| Compound | Symmetry | Theory | Remark | Result |
|---|---|---|---|---|
| Cu1 Hf2 Mo1 | P1 | ML-r2SCAN meta-GGA | - | E_f -0.15 eV atom⁻¹ |
| interface between a-Si0.9P0.1O2.05 and Si | - | ML-r2SCAN with hybrid band edges | a learned potential made the glass; this method failed a lab check | conduction-band offset (Si0.9P0.1O2.05 minus Si) 3.18 eV |